Machine-learning estimates, not calculations

estimated r2SCAN+rVV10 run on H-phase Ti2AlN(10-10) on an orthorhombic Nb2B3(010) substrate finished: work of separation = 3.38 J m-2
estimated r2SCAN+rVV10 run on C49 HfGe2(001) on a tetragonal SnO(001) substrate (remark: this method failed a lab check: work of separation) finished: work of separation = 0.81 J m-2
estimated r2SCAN+rVV10 run on Im-3m Mo(110) on I41md NbP(001) finished: work of separation = 4.7 J m-2
estimated r2SCAN+rVV10 run on rhombohedral Sr2NBr(10-14) on a rhombohedral RbLuS2(10-14) substrate finished: work of separation = 1.2 J m-2